compound, symmetry, theory, incompressibility [GPa]
strontium yttrium vanadium selenide (SrY4V4Se12), "Cm, No. 8", ML-r2SCAN+rVV10, 57
AgAu7In2Sb2, Pmma, ML-r2SCAN meta-GGA, 88
Pd-Cu-Au compound Pd3CuAu12, "P4/mmm, No. 123", ML-r2SCAN meta-GGA, 161
Sc-Fe-Pd compound ScFe5Pd4, "P4/mmm, No. 123", ML-r2SCAN meta-GGA, 154
Pb3CaCSe3, "Pm-3m, No. 221", ML-r2SCAN+rVV10, 57
titanium molybdenum boride (Ti3Mo2B6), "Cmmm, No. 65", ML-r2SCAN meta-GGA, 270
Cd8OP4, "P2_1/m, No. 11", ML-r2SCAN+rVV10, 59
Pt-Sr-Sn compound Pt9Sr17Sn, "R3m, No. 160", ML-r2SCAN meta-GGA, 34.1
TcCrGe, P-62m, ML-GGA-PBEsol, 222
Zr-Ga-Al compound Zr2Ga2Al, "C2/m, No. 12", ML-r2SCAN meta-GGA, 120
Al2V3Cr3BPt3O6, "P4mm, No. 99", ML-GGA-PBEsol, 232
Co2Hg2B4Te5, P4/nmm, ML-r2SCAN+rVV10, 45.6
Hf5Co2Sn2Os9, Pm-3m, ML-r2SCAN meta-GGA, 251
zirconium cadmium boride (Zr3CdB4), "P-6m2, No. 187", ML-r2SCAN meta-GGA, 156
MgSnO2F2, "Pca2_1, No. 29", ML-r2SCAN meta-GGA, 133
Sr-Pd-Zn-Ga compound SrPdZnGa, "R3m, No. 160", ML-r2SCAN meta-GGA, 57
mercury iron gallium telluride (Hg3Fe2Ga4Te12), "I-42m, No. 121", ML-r2SCAN+rVV10, 32.3
ZrAsN, "Cmcm, No. 63", ML-r2SCAN meta-GGA, 116
BaSrGe3, Cmcm, ML-r2SCAN meta-GGA, 41.9
Li2V(CO3)(PO4), "P2_1, No. 4", ML-r2SCAN+U, 74
BeIn2Se4, P-3m1, ML-r2SCAN+rVV10, 35.4
Fe3Cu4Si2Tc2Se13, C2/c, ML-r2SCAN meta-GGA, 59
molybdenum ruthenium platinum nitride (Mo6Ru7Pt2N3), "Cm, No. 8", ML-r2SCAN meta-GGA, 327
ordered YTe0.8Se0.2, "I4/mmm, No. 139", ML-r2SCAN+rVV10, 69
Hf3Tc2Pt, P4/mmm, ML-GGA-PBEsol, 201
Y-In-Ni-Au compound Y3In12NiAu2, "R3m, No. 160", ML-r2SCAN meta-GGA, 67
Li11ZrSb5, P21, ML-r2SCAN meta-GGA, 31.0
Au3BP7, "P2_1/m, No. 11", ML-r2SCAN meta-GGA, 103
Sc-Mg-Zr compound ScMg4Zr2, "I4/mmm, No. 139", ML-r2SCAN meta-GGA, 57
lithium thorium zirconium nitride (Li6ThZr2N6), "P-31m, No. 162", ML-r2SCAN meta-GGA, 133
Hf-Ag-Zn compound HfAgZn4, "P4/mmm, No. 123", ML-r2SCAN meta-GGA, 107
Zn-Be compound ZnBe2, "P6_3/mmc, No. 194", ML-r2SCAN meta-GGA, 117